Machine-learning estimates, not calculations

{"compound": "4H-silicon carbide", "space_group": "P6_3mc, #186", "system": "complex of gallium at the silicon position and a nitrogen interstitial defect", "method": "surrogate HSE", "remark": "shallow levels aren't counted", "charge-state transition level (−1/−2) referenced to the VBM [eV]": 2.67}
{"compound": "hafnon (hafnium silicate)", "system": "complex of sulfur at the oxygen position and a silicon vacancy defect", "method": "ML-estimated HSE", "remark": "shallow levels aren't counted", "charge-state transition level (+2/0) referenced to the VBM [eV]": 2.38}